Learned estimates of DFT results (not simulated directly):

monolayer PtTe2 on a ZrTe2 electrode by ML-r2SCAN+rVV10 → unrelaxed W_sep 0.3 J m-2
monolayer ZrSe2 on Zr(0001) by ML-r2SCAN+rVV10 → unrelaxed W_sep 2.5 J m-2
monolayer PtSe2 on a ZrN (100) electrode by ML-r2SCAN+rVV10 → unrelaxed W_sep 1.6 J m-2
monolayer WSSe (S side down) on a Cu (100) electrode by ML-r2SCAN+rVV10 → unrelaxed W_sep 1.0 J m-2
monolayer HfS2 on an Au (110) electrode by ML-r2SCAN+rVV10 → unrelaxed W_sep 0.7 J m-2
monolayer α-In2Se3 (octahedral In down) on a ZrSiS electrode by ML-r2SCAN+rVV10 → unrelaxed W_sep 0.3 J m-2
monolayer SnO on a Sb (0001) electrode by ML-r2SCAN+rVV10 → unrelaxed W_sep 0.2 J m-2
monolayer HfS2 on NbC(100) by ML-r2SCAN+rVV10 → unrelaxed W_sep 0.9 J m-2